Estimates, from a fitted model

Columns: ML-estimated heat of formation [eV per atom]; ML-estimated total thermal conductivity [W/m·K]; ML-estimated volume per atom [Å³]; ML-estimated bulk modulus B [GPa]; ML-estimated Debye temperature θ_D [K]
Na2Se5 -0.54 0.91 26.5 18 180
VGe₀.₀₈Si₁.₉₂ -0.38 17.3 12.95 170 750
Y₀.₁₃Er₀.₈₇PO₄ -3.41 6.1 11.93 150 510
Ca₄Li₆B₄O₁₃ -2.88 4.10 10.66 78 560
Ti₃Te₄ -0.85 1.54 24.1 54 230
Pb₂ZnS₄ -0.53 0.75 24.4 35 180
Pt₂Lu -1.01 11.3 17.77 200 250
Ti2O -1.96 27.6 12.22 190 630
SbBrO -1.13 1.48 22.5 25 170
cubic CuCa₃ (space group Pm3̄m) -0.07 53 34.3 22 220
BrNi₂ -0.28 16.6 16.54 53 220
Sc₄Sb₃ -1.05 2.15 23.2 79 290
bismuth monoxide -1.03 17.1 17.99 72 190
Pr2Pt2Br (space group Cmmm) -1.37 10.1 24.4 77 180
HgAl₂NbYS₈ -1.28 0.74 22.8 43 260
LaNiY₃S₇ -2.04 1.20 21.3 74 310
KBrCl2 -1.19 0.70 30.3 11 150
calcium peroxide -2.26 5.5 12.15 110 560
SrH₅C₃SO₆ -1.22 1.60 10.75 28 330
HoHS -1.71 4.72 15.12 100 380
Nb₃P₈ -0.64 11.7 15.83 140 530
AgSe (space group C2/m) -0.10 1.52 22.5 40 150
cubic rhenium monocarbide (space group Fm3̄m) 0.05 61 10.12 410 550
Eu0.8Mn0.2O -3.01 2.23 15.74 110 340